Values estimated by a neural network

formula, symmetry, system, functional, remark, result
KRbCl₂F₂, I4mm, "(211)-oriented surface, from the bulk band edges", ML-r2SCAN, -, VBM depth below vacuum 6.22 eV
yttrium disilicide (001) (I4₁/amd) contact on lutetium oxychloride (001) (P4/nmm), -, -, ML-r2SCAN+rVV10 with HSE06 band edges, this method failed a lab check, n-SBH 2.31 eV
Li2FeBr5, Cm, -, ML-HSE06, -, predicted energy band gap 2.48 eV
YIn3 on Ga2AsSb(110), -, -, ML-r2SCAN, -, interface energy 0.29 J m-2
ZrMoO₅ (zirconium molybdenum oxide), Pnma, -, ML-r2SCAN, -, modulus of rigidity (G) 31.4 GPa
intermetallic Re₄Ga₃, R3̄m, (0001)-oriented surface, ML-r2SCAN, -, surface energy 1.27 J m-2
Nb₅GaGe₂ (niobium gallium germanide), R3̄, -, ML-r2SCAN, -, bulk elastic modulus 183 GPa
Bi₇Ru₁₆VO₄₈ (bismuth ruthenium vanadium oxide), P3̄1m, -, ML-r2SCAN, -, predicted energy band gap 0.00 eV
amorphous Ge₀.₃Sb₀.₃₂Te₀.₀₃Se₀.₃₅, -, -, ML-r2SCAN+rVV10, a learned potential made the glass, modulus of elasticity 29.7 GPa
SrZn5O6, C2/m, -, "ML-HSE06 with spin-orbit coupling where it matters, over all directions", -, CBM effective mass 0.264 m₀
HfMn₂CuF₁₀ (hafnium manganese copper fluoride), P3, -, ML-r2SCAN+U, -, CBM effective mass 12.9 m₀
amorphous Ge₀.₁₄As₀.₃₃Te₀.₂₁S₀.₃₂, -, -, an ML model of a learned potential, -, mass density ρm 4.01 g/cm^3